These calculated values have been blurred a little, so none is exact.

Modelling Al migration by the interstitial mechanism in WSe2 (P63/mmc, bulk 2H, charge +1) with approximate r2SCAN, one finds that the upper limit of the migration energy for three-dimensional diffusion is about 3.7 eV.
For reference, the approximate r2SCAN (VASP, on a learned potential's structure, cutoff ev: 450, mesh ang: 32, semicore: True) segregation energy normalised per defect for a (10-13) grain boundary in Ru with C in hole 1 and S for its roomy atom is -1.01 eV.
The ideal work of separation (W_sep) for Pm-3m LaCd(110) on F-43m BeTe(110) (remark: this method failed a lab check: work of separation), according to approximate r2SCAN+rVV10, is about 1.74 J/m2.
The value we adopt for the approximate r2SCAN+rVV10 with HSE06 band edges conduction band offset (CoAsS relative to ZnCN2) of ZnCN2(110) covered by CoAsS(120) is about -2.26 eV.
Property: valence band offset (SnS relative to MoSi2N4); system: a MoSi2N4/SnS heterobilayer (remark: this method failed a lab check: barrier for holes); approximate r2SCAN+rVV10 with HSE06 band edges value: 0.5 eV.
For the E_seg (from bulk Si) for interstitial F at the Si/Si0.75Ge0.25(001) interface (1.66·10¹⁴ at./cm²) (remark: the alloy is an ordered stand-in), the approximate HSE06 value is 0.0 eV.
With exchange and correlation described by approximate HSE06+SOC, the electron injection barrier shift for a-Mo0.33Si0.67/Si (contact sample 2, dopant: Sn_Si, plane 4, site 3, NN: 4 Si) is 0.0 eV.
Based on approximate r2SCAN (VASP, relaxed, k points: 6), the E_seg relative to the bulk for B substituting for Si in atomic plane 4 of the interface between amorphous Ti0.50(Si,Ge)0.50 and Si0.5Ge0.5 (site 1, coordinated by 2 Ge and 2 Si, sample 14) is estimated at -0.2 eV.
Applied to AlAs0.9375P0.0625/GaAs0.9375P0.0625 on GaAs(001), approximate HSE06+SOC gives the valence band offset (AlAs0.9375P0.0625 relative to GaAs0.9375P0.0625) as -0.5 eV.
